Neural-network predictions for possibly hypothetical materials.

Task: estimate the ML-r²SCAN result for cubic NbWPt$_{4}$ (#216).
Answer: Drude plasma frequency 4.07 eV

Task: estimate the ML-r²SCAN+rVV10 result for monoclinic Ca$_{3}$PbSe$_{4}$ (#13) (T/K = 300).
Answer: κ$_{L}$ (isotopically pure) 3.4 W/(m·K)

Task: estimate the ML-r²SCAN+rVV10 result for orthorhombic Ca$_{6}$Ge$_{5}$N$_{2}$ (#59).
Answer: formation energy per atom -0.84 eV atom⁻¹

Q: What does ML-r²SCAN give for monoclinic MnCoP$_{6}$ (#12)?
A: The Drude plasma frequency is 1.68 eV.

Task: estimate the ML-GW (G0W0 from r²SCAN) result for triclinic InIrSe$_{3}$ (#1).
Answer: estimated E$_{gap}$ 1.13 eV

Q: What does ML-r²SCAN with HSE06 band edges give for the interface between YSi and InAlP$_{2}$(110) (remark: this method failed a lab check)?
A: The Schottky barrier Φ$_{n}$ is 0.92 eV.

Task: estimate the ML-r²SCAN result for monoclinic La$_{2}$CuAlO$_{6}$ (#14).
Answer: hole effective mass m$_{h}$* 2.54 mₑ

Task: estimate the ML-HSE result for tetragonal KV$_{2}$AsCl$_{8}$ (#113).
Answer: estimated E$_{gap}$ 2.35 eV

Task: estimate the ML-r²SCAN result for the interface between Pd$_{2}$Ge and SiGe(110).
Answer: γ$_{int}$ 0.73 J/m²

Task: estimate the ML-r²SCAN with HSE06 band edges result for O at the As position (O$_{As}$) in monoclinic Sr$_{2}$Hg$_{2}$As$_{3}$ (#12) (remark: further charges may be stable).
Answer: ε(0/−) − E$_{v}$ 0.10 eV

Q: What does ML-r²SCAN+rVV10 give for CaGa$_{2}$As$_{2}$(10$\bar{1}$4) (R$\bar{3}$m) covered by LaPt$_{2}$(111) (Fd$\bar{3}$m) (remark: this method failed a lab check)?
A: The interface separation energy is 1.95 J/m².

Q: What does ML-r²SCAN+rVV10 with HSE06 band edges give for Fm-3m NdTe(100) on Fm-3m SrSe(100), fit 2 (remark: this method failed a lab check; 4f levels left out)?
A: The Schottky barrier Φ$_{n}$ is 0.44 eV.